Estimates for ideal, clean interfaces

estimated r²SCAN+rVV10 run on chromium(110) with an iron(100) overlayer finished: interfacial work of separation = 4.4 J/m2
estimated r²SCAN+rVV10 run on Cmcm Pd3S(110) on P-3m1 Sm2O2S(01-11) (remark: this method failed a lab check: work of separation) finished: interfacial work of separation = 1.2 J/m2